Surrogate-model predictions

With ML-predicted HSE06, we obtain for the Ni_Y–V_Y complex in charge state -2 in Y2O3 (Ia-3) (bixbyite) an activation energy for migration of 2.57 eV.

Calculations on N(i) carrying total charge +3 in ZnO (P63mc) (wurtzite) with surrogate HSE06 yield a migration barrier of 1.46 eV.

Calculations on the 0 state of W on Ga moving with a neighbouring V_Ga in GaAs (zinc-blende) with ML-HSE06 yield an activation energy for migration of 2.33 eV.

Calculations on migration of interstitial In in HfO2 (P21/c) (monoclinic, charge +3) with ML-estimated HSE06 yield a migration barrier of 2.36 eV.

With ML-estimated r2SCAN, we obtain for interstitial W, q = 0 in wurtzite BeO a diffusion barrier of 1.97 eV.

With ML-estimated r2SCAN, we obtain for Si migration by the interstitial mechanism in SnO (P4/nmm) (tetragonal, charge -2) a kinetic barrier to long-range diffusion of 0.95 eV.

Calculations on Hf(i) [+4] in AlN (P63mc) (wurtzite) with ML-predicted r2SCAN yield an energy barrier for diffusion (excluding formation) of 1.87 eV.

With estimated HSE06, we obtain for O migration by the vacancy mechanism in SiC (F-43m) (3C, on C's site, paired with a vacancy of C, charge +1) an energy barrier for diffusion (excluding formation) of 4.52 eV.